Task: estimate the ML-DFT (r2SCAN) result for NaCa4B3N6 in Im-3m.
Answer: hole Frohlich coupling 2.59

Task: estimate the ML-DFT (r2SCAN) result for Ag7BiF12 in Pna21.
Answer: cohesive energy with spin-orbit coupling 3.01 eV/atom

Task: estimate the ML-DFT (r2SCAN) result for Tl2UO4 in Pnma.
Answer: magnetic moment 0.000 μB per atom

Task: estimate the ML-r2SCAN with HSE06 band edges result for zirconium substituting for silicon in MgSiAsP in Cc (remark: further charges may be stable).
Answer: transition level below conduction band (0/-1) 0.03 eV